Estimates for ideal, clean interfaces

NbIr3(100) on a SrSn(111) substrate; estimated r2SCAN+rVV10; work of separation W_sep 3.3 J m-2
BaMoO3(100) on a MnIr(101) substrate; estimated r2SCAN+rVV10; work of separation W_sep 2.7 J m-2
TbHg(110) on a LiAlGe(110) substrate; estimated r2SCAN+rVV10 (remark: this method failed a lab check: work of separation); work of separation W_sep 1.6 J m-2
Bi2Ir2O7(110) on an YPt3(110) substrate; estimated r2SCAN+rVV10; work of separation W_sep 3 J m-2
hexagonal GaN(0001)A on an Ag2SiS3(10-1) substrate; estimated r2SCAN+rVV10; work of separation W_sep 0.9 J m-2
hexagonal Co(0001) on a ZnAl2Se4(100) substrate; estimated r2SCAN+rVV10 (remark: this method failed a lab check: work of separation); work of separation W_sep 1.2 J m-2
PrH2(110) on a La2TiO5(001) substrate; estimated r2SCAN+rVV10 (remark: this method failed a lab check: work of separation); work of separation W_sep 1.9 J m-2
Pm(0001) on an InSiTe3(0001) substrate; estimated r2SCAN+rVV10 (remark: this method failed a lab check: work of separation); work of separation W_sep 1.9 J m-2
Sb2Te(0001) on a SrNb6O16(010) substrate; estimated r2SCAN+rVV10 (remark: this method failed a lab check: work of separation); work of separation W_sep 0.5 J m-2
Fm-3m Al(111) on P21/c Pd7Se2(001); estimated r2SCAN+rVV10; work of separation W_sep 3.3 J m-2
VTc(110) on a GaF3(01-12) substrate; estimated r2SCAN+rVV10 (remark: this method failed a lab check: work of separation); work of separation W_sep 1.3 J m-2
TiTc(111) on a NbRu(101) substrate; estimated r2SCAN+rVV10; work of separation W_sep 4.7 J m-2